ordered BaZnSn0.5Si0.5 in P-6m2, no. 187
functional: ML-r²SCAN
shear modulus: 31.3 GPa

Cu3O2 in Cmcm, no. 63
functional: ML-r²SCAN
shear modulus: 14.8 GPa

SiSF2 in Pnna
functional: ML-r²SCAN+rVV10
shear modulus: 8.2 GPa

KZr2S3 in P-3m1, no. 164
functional: ML-r²SCAN+D4
shear modulus: 41.4 GPa